1. O-terminated diamond (100) covered by RhSi: ML-r²SCAN with HSE06 band edges (remark: this method failed a lab check) ΦBn 2.96 eV
2. InGaAs2 (001) covered by AuCu3: ML-r²SCAN with HSE06 band edges (remark: this method failed a lab check) ΦBn 0.02 eV
3. Si (100) covered by ZrNi3, with interfacial Sn: ML-r²SCAN with HSE06 band edges (remark: this method failed a lab check) ΦBn 0.40 eV
4. GaN (10-10) covered by V3Sn: ML-r²SCAN with HSE06 band edges (remark: this method failed a lab check) ΦBn 0.70 eV
5. ZnO (0001) covered by Ta2Si: ML-r²SCAN with HSE06 band edges (remark: this method failed a lab check) ΦBn -0.77 eV
6. InAs (100) covered by Ti2Ga: ML-r²SCAN with HSE06 band edges (remark: this method failed a lab check) ΦBn -0.42 eV
7. CdTe (001) covered by Ni2P: ML-r²SCAN with HSE06 band edges (remark: this method failed a lab check) ΦBn 0.46 eV
8. VPt on Si(001), with segregated Se: ML-r²SCAN with HSE06 band edges (remark: this method failed a lab check) ΦBn 0.51 eV
9. 3C-SiC (100) covered by La2Ni3: ML-r²SCAN with HSE06 band edges (remark: this method failed a lab check) ΦBn 0.53 eV
10. GaN (0001) covered by LaPd3: ML-r²SCAN with HSE06 band edges (remark: this method failed a lab check) ΦBn 0.97 eV
11. diamond (111) covered by Re2P: ML-r²SCAN with HSE06 band edges (remark: this method failed a lab check) ΦBn 4.37 eV
12. GaN (10-10) covered by Ti5Sn3: ML-r²SCAN with HSE06 band edges (remark: this method failed a lab check) ΦBn 0.59 eV
13. AuPb2 on AlAs(110): ML-r²SCAN with HSE06 band edges (remark: this method failed a lab check) ΦBn 1.08 eV
14. GaN (0001) covered by TiRe: ML-r²SCAN with HSE06 band edges (remark: this method failed a lab check) ΦBn 0.30 eV
15. β-Ga2O3 (100) covered by NbO: ML-r²SCAN with HSE06 band edges (remark: this method failed a lab check) ΦBn 0.46 eV
16. AlGaAs2 (110) covered by LaPt5: ML-r²SCAN with HSE06 band edges (remark: this method failed a lab check) ΦBn 0.97 eV
17. Si (110) covered by ErH2, with interfacial Sb: ML-r²SCAN with HSE06 band edges (remark: this method failed a lab check; 4f levels left out) ΦBn 0.26 eV
18. AlP (001) covered by YGa: ML-r²SCAN with HSE06 band edges (remark: this method failed a lab check) ΦBn 0.30 eV
19. GaN (000-1) covered by Cd: ML-r²SCAN with HSE06 band edges (remark: this method failed a lab check) ΦBn 2.14 eV
20. NbN on Si(111): ML-r²SCAN with HSE06 band edges (remark: this method failed a lab check) ΦBn 0.52 eV
21. AlGaN2 (0001) covered by NbAu2: ML-r²SCAN with HSE06 band edges (remark: this method failed a lab check) ΦBn 1.21 eV
22. LaIr5 on ZnS(110): ML-r²SCAN with HSE06 band edges (remark: this method failed a lab check) ΦBn 1.25 eV
23. Ge (100) covered by ScAu: ML-r²SCAN with HSE06 band edges (remark: this method failed a lab check) ΦBn 0.25 eV
24. GaSb (110) covered by VPd3: ML-r²SCAN with HSE06 band edges (remark: this method failed a lab check) ΦBn 0.41 eV